Estimated by a model fitted to DFT

1. monoclinic HfO2 [P21/c], tin atom occupying a hafnium site beside a Mo_Hf substitution: ML-HSE06 (remark: shallow levels aren't counted) transition level above valence band (+2/+1) 2.65 eV
2. α-quartz SiO2, nearest-neighbor pair of a lithium atom occupying a silicon site and an Al_Si substitution: ML-predicted HSE06 (remark: shallow levels aren't counted) transition level for +1/0 relative to the VBM 1.24 eV
3. 3C-SiC [F-43m], first-neighbour pair formed by B at a site normally held by C and the Be_Si substitutional defect: estimated HSE06 (remark: shallow levels aren't counted) 0/-1 ionization level above the VBM 0.56 eV
4. silicon, antimony on the silicon site paired with an iron interstitial: ML-predicted HSE06 (remark: shallow levels aren't counted) transition level above valence band (+2/+1) 0.34 eV